Rough figures, taken from calculations and perturbed at random

Task: estimate the approximate r2SCAN result for substitutional Mo on the Ag sublattice diffusing with a Ag vacancy in fcc Ag.
Answer: energy barrier for diffusion (excluding formation) (in all three dimensions) 0.36 eV

Q: What does approximate r2SCAN give for the interstitial Zn atom carrying total charge +2 in monoclinic ZrO2?
A: The migration barrier (within the (1 0 0) plane) is 2.08 eV.

Q: What does approximate r2SCAN give for Ca_int(+2) in Al2O3 [C2/m] (θ-phase)?
A: The migration enthalpy (along [0 1 0]) is 1.25 eV.

Q: What does approximate r2SCAN give for Pd migration by the interstitial mechanism in Sc2O3 [Ia-3] (bixbyite, charge 0)?
A: The diffusion barrier (in all three dimensions) is 0.34 eV.

Q: What does approximate r2SCAN give for Zn_int carrying total charge 0 in La2O3 (hexagonal)?
A: The diffusion barrier (within the (0 0 1) plane) is 1.4 eV.

Q: What does approximate r2SCAN give for vacancy-mediated Cr diffusion in Cu [Fm-3m] (fcc, on Cu's site, paired with a vacancy of Cu)?
A: The migration barrier (in all three dimensions) is 0.61 eV.

Task: estimate the approximate r2SCAN result for interstitial Ni atoms [+2] in GeO2 (α-quartz, unpaired electrons: 2).
Answer: rate-limiting migration barrier (along [0 0 1]) 0.09 eV

Q: What does approximate HSE06 give for mobile interstitial Mn with charge 0 in HfZrO4 (ordered ferroelectric, unpaired electrons: 1) (remark: If the spin changes on the way, to 3 unpaired electrons, the barrier in r2SCAN could be as low as 1.76 eV; If the spin changes on the way, to 3 unpaired electrons, the barrier in HSE06 could be as low as 1.50 eV)?
A: The kinetic barrier to long-range diffusion (along [1 0 0]) is 2.38 eV.

Q: What does approximate r2SCAN give for B-site Al with an adjacent B vacancy, q = -3 in BN (zinc-blende)?
A: The hopping barrier for long-range diffusion (in all three dimensions) is 3.1 eV.

Q: What does approximate HSE06 give for W migration by the interstitial mechanism in SiC [P63mc] (4H, charge 0)?
A: The hopping barrier for long-range diffusion (within the (0 0 1) plane) is 2.52 eV.

Q: What does approximate HSE06 give for Al atom at an interstitial site with charge +1 in silicon?
A: The hopping barrier for long-range diffusion (at least along [1 0 -1]) is 1.58 eV.

Q: What does approximate r2SCAN give for the +2 state of interstitially diffusing Pd in TiO2 [I41/amd] (anatase)?
A: The kinetic barrier to long-range diffusion (in all three dimensions) is 1.74 eV.

Task: estimate the approximate HSE06 result for the +3 state of the interstitial Sb atom in wurtzite ZnO (remark: In r2SCAN a form with the displaced host atom further from the guest, or the host further rearranged, lies up to 0.3 eV below the lowest compact form).
Answer: migration energy (within the (0 0 1) plane) 0.74 eV

Task: estimate the approximate r2SCAN result for Pt hopping via vacancies in Rh [Fm-3m] (fcc, on Rh's site, paired with a vacancy of Rh).
Answer: migration barrier (in all three dimensions) 1.58 eV

Q: What does approximate HSE06 give for Zr on interstitial sites carrying total charge +4 in LaAlO3 (rhombohedral) (remark: In r2SCAN a form with the displaced host atom further from the guest, or the host further rearranged, lies up to 0.5 eV below the lowest compact form)?
A: The migration enthalpy (in all three dimensions) is 3.62 eV.

Q: What does approximate r2SCAN give for S migration by the interstitial mechanism in CaF2 [Fm-3m] (fluorite-type, charge -2) (remark: r2SCAN's barrier changed by -0.87 eV from the smaller supercell to the larger, so it may not be converged in the cell's size; In r2SCAN a form with the displaced host atom further from the guest, or the host further rearranged, lies up to 0.8 eV below the lowest compact form; The lowest form's or the saddle's largest moves, in the smaller cell and then in HSE06, add up to over 0.8 Å, so HSE06's value is less sure)?
A: The energy barrier for diffusion (excluding formation) (within the (1 1 1) plane) is 0.11 eV.

Q: What does approximate HSE06 give for the Sn interstitial, q = 0 in Ge (diamond-cubic) (remark: The lowest form's or the saddle's largest moves, in the smaller cell and then in HSE06, add up to over 0.8 Å, so HSE06's value is less sure)?
A: The migration barrier (in all three dimensions) is 1.7 eV.

Task: estimate the approximate HSE06 result for Cl on interstitial sites with charge +1 in Y3Al5O12 (garnet).
Answer: migration energy (in all three dimensions) 1.41 eV

Q: What does approximate r2SCAN give for the +4 state of interstitial Zr in SnO2 [P42/mnm] (rutile)?
A: The migration barrier (along [0 0 1]) is 0.96 eV.

Q: What does approximate r2SCAN give for interstitial N diffusion in Nb [Im-3m] (bcc)?
A: The migration barrier (in all three dimensions) is 1.39 eV.

Q: What does approximate r2SCAN give for the +4 state of interstitial W atoms in In2O3 [Ia-3] (bixbyite) (remark: In r2SCAN a form with the displaced host atom further from the guest, or the host further rearranged, lies up to 1.2 eV below the lowest compact form; If the spin changes on the way, to 2 unpaired electrons, the barrier in r2SCAN could be as low as 1.58 eV; If the spin changes on the way, to 2 unpaired electrons, the barrier in HSE06 could be as low as 1.50 eV)?
A: The kinetic barrier to long-range diffusion (in all three dimensions) is 2.09 eV.

Q: What does approximate r2SCAN give for In in interstitial configuration in the +1 charge state in MgO [Fm-3m] (rock-salt)?
A: The migration energy (in all three dimensions) is 1.33 eV.

Task: estimate the approximate r2SCAN result for the Ca interstitial, q = +2 in InGaZnO4 [P2/m] (ordered crystalline).
Answer: migration energy (along [0 1 0]) 1.12 eV

Q: What does approximate r2SCAN give for the interstitial Na atom [+1] in ZrSiO4 [I41/amd] (zircon-type)?
A: The migration barrier (along [0 0 1]) is 0.53 eV.

Q: What does approximate r2SCAN give for Cl in interstitial configuration carrying total charge +1 in Ga2O3 [C2/m] (β-phase)?
A: The rate-limiting migration barrier (along [0 1 0]) is 0.6 eV.

Task: estimate the approximate r2SCAN result for As interstitial carrying total charge -1 in α-quartz SiO2.
Answer: migration barrier (along [0 0 1]) 0.1 eV